1. Be3Al2Te6 [R3]: ML-HSE electronic permittivity 6.90
2. Ba3Sc3Ga [Cmcm]: ML-r²SCAN plasma frequency 1.41 eV
3. VAu5BeSb3 [Pmm2]: ML-r²SCAN, from the Fermi surface mean plasma frequency 3.57 eV
4. TiPt8 on AlSb(001): ML-r²SCAN interface energy -1.18 J/m²
5. SrLaMnRhO6 [R3], (11-23) facet, from the bulk band edges: ML-r²SCAN+U ionization energy 5.21 eV
6. AlBiO3 [R-3]: ML-r²SCAN+rVV10 (remark: without LO-TO splitting) highest zone-center phonon frequency 739 cm-1
7. amorphous As76Zr24 oxide: ML-r²SCAN+rVV10 (remark: a learned potential made the glass) Young's modulus 55 GPa
8. amorphous La0.5Ti0.5O1.5N0.17/4H-SiC: ML-r²SCAN with hybrid band edges (remark: a learned potential made the glass; this method failed a lab check) electron barrier -0.14 eV
9. CaO [Fm-3m], diffusion of interstitial calcium, ion charge: 2, path: the easiest: ML-HSE06 on a learned potential's paths migration barrier 0.76 eV
10. non-crystalline Hf-Zr-Al-Si-O-N (cation ratio Hf:Zr:Al:Si = 38:30:23:9, N/(N+O) = 0.28): ML-r²SCAN+rVV10 (remark: a learned potential made the glass) formation energy -2.94 eV/atom
11. CsAg5Te3 [P42/mnm], N on Te's site, in the growth that favours it most: ML-r²SCAN+rVV10 with HSE06 band edges (remark: further charges may be stable) formation energy with Fermi level in mid gap 4.40 eV
12. NiPtGe2 [P-3m1], (10-10) surface: ML-RPBE adsorption energy of C by RPBE 3.84 eV